# Machine-learning estimates for known or invented materials (not first-principles results)

We ran ML-r²SCAN+rVV10 on Cd(0001) deposited on Ta$_2$C(01$\bar{1}$2) (anti-CdI2 type) (remark: this method failed a lab check) and found that its ideal work of separation (W$_{sep}$) is 2.52 J/m^2. We ran ML-r²SCAN+rVV10 on AgMg(110) deposited on N-terminated Ti$_3$AlN(111) (antiperovskite type) (remark: this method failed a lab check) and found that its ideal work of separation (W$_{sep}$) is 2.18 J/m^2. We ran ML-r²SCAN+rVV10 on Ba(110) deposited on HfSi$_2$(101) (C49 type) (remark: this method failed a lab check) and found that its ideal work of separation (W$_{sep}$) is 1.87 J/m^2. When La(111) deposited on Pt$_2$Si(112) (ThH2 type) is calculated with ML-r²SCAN+rVV10 (remark: this method failed a lab check), the ideal work of separation (W$_{sep}$) is 3.47 J/m^2. We ran ML-r²SCAN+rVV10 on Ir(111) deposited on B-terminated W$_2$B(001) (CuAl2 type) (remark: this method failed a lab check) and found that its ideal work of separation (W$_{sep}$) is 4.94 J/m^2. When Cu(111) deposited on NaF(001) (rock salt type) is calculated with ML-r²SCAN+rVV10 (remark: this method failed a lab check), the ideal work of separation (W$_{sep}$) is 0.37 J/m^2. We ran ML-r²SCAN+rVV10 on RuAl(110) deposited on YOF(0001) (rhombohedral oxyfluoride type) (remark: this method failed a lab check) and found that its ideal work of separation (W$_{sep}$) is 0.48 J/m^2. When Pb(001) deposited on RuO$_2$(110) (rutile type) is calculated with ML-r²SCAN+rVV10 (remark: this method failed a lab check), the ideal work of separation (W$_{sep}$) is 1.51 J/m^2. We ran ML-r²SCAN+rVV10 on RuAl(110) deposited on Si$_3$N$_4$(10$\bar{1}$0) (β-silicon nitride structure) (remark: this method failed a lab check) and found that its ideal work of separation (W$_{sep}$) is 2.69 J/m^2. When Al(001) on PtCoO2(11−20) (delafossite structure) is calculated with ML-r²SCAN+rVV10 (remark: this method failed a lab check), the ideal work of separation (W$_{sep}$) is 3.41 J/m^2. We ran ML-r²SCAN+rVV10 on Al(001) deposited on V$_2$C(110) (ζ-Fe2N type) (remark: this method failed a lab check) and found that its ideal work of separation (W$_{sep}$) is 3.71 J/m^2. We ran ML-r²SCAN+rVV10 on Sn(100) on Li3PO4(010) (lithiophosphate structure) (remark: this method failed a lab check) and found that its ideal work of separation (W$_{sep}$) is 0.34 J/m^2.